Ca3Zn3GaRhO8 (space group P-1) by ML-DFT-r2SCAN => high-frequency dielectric constant ε∞ (r2SCAN) 4.67